# Estimates from a network trained on simulations for possibly hypothetical materials (not first-principles results)

compound & space group & system & method & E_f (close antisite pair) [eV] \\
\hline
CaMgSi & Pnma & Mg and Ca on each other's sites, charge: 0 & ML-r2SCAN & 1.4 \\
orthorhombic CeCoGe2 & Cmcm & Ge–Ce exchange defect, charge: 0 & ML-r2SCAN & 3.7 \\
orthorhombic ordered Hf1.5Zr2.5N & Ibam & Zr–Hf exchange defect, charge: 0 & ML-r2SCAN & 0.1 \\
Ga2HfO5 & Pnnm & Ga and Hf on each other's sites, charge: 0 & ML-r2SCAN & 1.3 \\
orthorhombic CaIrGa & Pnma & Ga–Ca exchange defect, charge: 0 & ML-r2SCAN & 2.0 \\
cubic La3Ag3Bi4 & I-43d & Bi–Ag exchange defect, charge: 0 & ML-r2SCAN+rVV10 & 3.1 \\
triclinic HfVIn2SbO10 & P-1 & indium–vanadium anti-site defect pair, charge: 0 & ML-r2SCAN & 1.9 \\
GaMo4Te8 & F-43m & Ga and Mo on each other's sites, charge: 0 & ML-r2SCAN & 2.7 \\
tetragonal Cu5InGe & P4/mmm & Cu–In exchange defect, charge: 0 & ML-r2SCAN & 0.6 \\
tetragonal HfZn2 & I4_1/amd & Zn–Hf exchange defect, charge: 0 & ML-r2SCAN & 1.9 \\
monoclinic LiCuAlBS4 & Pc & Al–S exchange defect, charge: 0 & ML-r2SCAN & 7.8 \\
Li2Cd & Cmcm & Li and Cd on each other's sites, charge: 0 & ML-r2SCAN & 0.2 \\
hexagonal ZrRu3 & P-6m2 & Ru–Zr exchange defect, charge: 0 & ML-r2SCAN & 0.4 \\
triclinic NaAgSiF6 & P1 & Si–Ag exchange defect, charge: 0 & ML-r2SCAN+rVV10 & 5.0 \\
C8H10N4OS2 & P21 & N and S on each other's sites, charge: 0 & ML-r2SCAN & 1.0 \\
cubic MgNiF & F-43m & Mg–F exchange defect, charge: 0 & ML-r2SCAN & 3.4 \\
cubic HfMnCu6 & Fm-3m & Cu–Mn exchange defect, charge: 0 & ML-r2SCAN & -0.2 \\
tetragonal ordered Ba1.5Sr0.5LaNi6 & P4/mmm & Ba–Sr exchange defect, charge: 0 & ML-r2SCAN & 0.0 \\
orthorhombic LaHfCu10 & Pmmm & Hf–Cu exchange defect, charge: 0 & ML-r2SCAN & 1.6 \\
monoclinic Lu2Mg3O6 & C2/m & Mg–Lu exchange defect, charge: 0 & ML-r2SCAN & 0.6 \\
Heusler compound Ru2CrSi & - & Cr–Ru exchange defect, charge: 0 & ML-r2SCAN & 1.0 \\
orthorhombic ordered Nb0.75Ta0.25C & Cmmm & Ta–Nb exchange defect, charge: 0 & ML-r2SCAN & -0.1 \\
trigonal NiMn2O8 & P-3 & Mn–Ni exchange defect, charge: 0 & ML-r2SCAN+U & 1.9 \\
rhombohedral Mg12ZnCd6Se3S16 & R3m & Mg–Cd exchange defect, charge: 0 & ML-r2SCAN+rVV10 & -0.3 \\